Estimated by a model fitted to DFT

| Formula | Method | Remark | Work of separation [J/m^2] |
|---|---|---|---|
| hexagonal perovskite Ba5Ta4O15(0001) with a tetragonal MoO2(101) overlayer | ML-r2SCAN+rVV10 | this method failed a lab check: work of separation | 0.66 |
| zircon-type ZrSiO4(110) with a TaN(10-11) [P-6m2] overlayer | ML-r2SCAN+rVV10 | this method failed a lab check: work of separation | 2.16 |
| cubic LaNi2(111) with a body-centered tetragonal In(101) overlayer | ML-r2SCAN+rVV10 | - | 2.4 |
| cubic BaZrO3(100) with a tetragonal PbClF(001) overlayer | ML-r2SCAN+rVV10 | - | 0.79 |